Compound, Space group, System, Method, Remark, Result
Fm-3m BaO(100) on P6/mmm LaZn5(10-10), -, -, ML-r2SCAN+rVV10, this method failed a lab check, interface separation energy 1.22 J/m2
LiAlTe2, I-42d, B on Te's site, ML-r2SCAN+rVV10 with HSE06 band edges, further charges may be stable, acceptor ionization energy (0/-1) 0.94 eV
Zr₃TiSn₄O₁₂ (zirconium titanium tin oxide), Pm, -, ML-r2SCANh, -, static εr 26.9
amorphous Ge₂₉Se₄₇Si₉Te₁₅, -, -, an ML model of a learned potential, -, mass density ρm 4.29 g/cc
amorphous La52Sb48 oxynitride with 7% N, -, -, ML-r²SCAN, a learned potential made the glass, formation energy -2.55 eV/atom
MoOI₃(100), Cmcm, -, ML-r²SCAN, -, valence band maximum below the vacuum level 5.86 eV
YLaTe₃ (yttrium lanthanum telluride), Pban, (100) surface, ML-r²SCAN, -, valence band maximum below the vacuum level 5.40 eV
4H-SiC/Ga₀.₉Si₀.₁O₁.₁₃N₀.₂₈ interface, -, -, ML-r2SCAN with hybrid band edges, a learned potential made the glass; this method failed a lab check, electron barrier height -0.89 eV